Estimates, from a fitted model

Columns: ML-estimated energy gap [electron volts]; ML-estimated maximum zone-centre phonon frequency [cm⁻¹]; ML-estimated formation enthalpy [eV/atom]; ML-estimated volume per atom [Å³]
BiRbBr$_4$: 2.84, 180, -1.2, 36.5
La4Eu4HIO13: 2.82, 940, -3.3, 15.49
Nb$_2$Cu$_{0.2}$Zn$_{0.8}$AsS$_{10}$: 1.49, 550, -0.64, 23.7
Tb$_{3.2}$Sc$_{0.8}$S$_6$: 1.88, 350, -2.3, 21.6
Ba5Ta2Nb1.8Sb0.2O15: 3.87, 860, -3.3, 14.34
Ti0.1Ge0.9O2 (P42/mnm): 4.06, 890, -2.1, 9.49
C$_4$O$_4$N$_2$S$_4$Br$_3$: 2.83, 2100, -0.17, 19.04
Bi$_9$Co$_3$Cs$_4$Se$_{17}$: 0.57, 200, -0.55, 30.4
K$_2$Sb (I4/mmm, tetragonal): 0.74, 170, -0.53, 39.4
Cu$_3$NbS$_{3.02}$Se$_{0.98}$: 2.40, 430, -0.68, 20.8
Y$_4$Zr$_{0.2}$Ti$_{0.8}$Se$_4$O$_4$ (C2/m, monoclinic): 0.36, 590, -2.9, 19.09
MgAs2MoO7: 3.49, 980, -1.9, 14.22
Gd$_2$Cs$_2$Sb$_2$Se$_9$: 1.46, 250, -1.1, 31.4
Zr$_7$Cs$_3$BF$_{20}$: 2.16, 720, -3.5, 16.42
Ba2Al6O11: 6.26, 970, -3.5, 13.42
BaSbCu (P6$_3$/mmc, hexagonal): 0.81, 170, -0.76, 28.8